Estimates, from a fitted model

# ML-estimated bulk modulus B [gigapascals]; ML-estimated highest zone-center phonon frequency [cm⁻¹]; ML-estimated melting point T_m [K]
S0.3Cr0.7, 120 390 1500
Ba0.92Zn0.08Br2, 26 150 1000
CuN2, 70 1600 740
Pt0.75Tc0.25, 270 190 1900
SrAl2Ge2S8, 35 510 1200
Li2Cd2Te9Ga4, 33 330 1000
B13Ni2, 210 1100 1800
Ta0.37Li2.63AlC2, 90 830 1500
YI3O9, 46 820 870
Eu0.25Yb0.75Pd3B0.32, 150 310 1600
NbAl0.68Cu1.32, 160 380 1500
YH5S2F4, 27 2400 480
CrLaAs3 (Pbcm), 100 280 1500
Ca0.56Nb0.44, 38 240 1100
Y5Na3SO8, 90 590 1900
Cr5S8, 75 380 1600